Estimates for ideal, clean interfaces

Within surrogate r2SCAN+rVV10, P63/mmc Pm(0001) on Fm-3m Au(100) is found to have a work of separation of 3.26 J/m².